Estimates for ideal, clean interfaces

Task: estimate the estimated r2SCAN+rVV10 result for copper(111) (Fm-3m) on top of CoPt(001) (P4/mmm).
Answer: work of separation 3.7 J/m²

Q: What does estimated r2SCAN+rVV10 give for strontium pyroniobate (010) (Cmc21) on top of TiPtGe(100) (F-43m)?
A: The work of separation is 0.9 J/m².